{"formula": "ZrTi2Te6", "sg": "P-3m1, no. 164", "xc": "ML-r²SCAN+rVV10", "hydrostatic bulk modulus [GPa]": 28}
{"formula": "Mg12PtGa3", "sg": "P4/mmm", "xc": "ML-DFT-r2SCAN", "hydrostatic bulk modulus [GPa]": 52}
{"formula": "PtIr2Te6", "sg": "P-31m, no. 162", "xc": "ML-r²SCAN+rVV10", "hydrostatic bulk modulus [GPa]": 53}
{"formula": "UCu4Au", "sg": "F-43m, no. 216", "xc": "ML-DFT-r2SCAN", "hydrostatic bulk modulus [GPa]": 136}